Surrogate-model predictions for materials that may not exist (not calculations):

crystal  symmetry  functional  normal-incidence reflectivity from ε∞
BaSeO4  I41/a  ML-DFT-r2SCAN  0.068
V2GaH4C4BrN2  Pm  ML-DFT-HSE06  0.14
CuPdSi2O6  Pmna  ML-DFT-HSE06  0.08
Sr2MgSi2O7  P21/c  ML-DFT-r2SCAN  0.060
GaAl7N8  Cm  ML-DFT-HSE06  0.12
LiZnSb  P63mc  ML-DFT-HSE06  0.33
ScAl4C6N13  P63/mmc  ML-DFT-r2SCAN  0.10
thio-LISICON Li4GeS4  -  ML-DFT-HSE06  0.11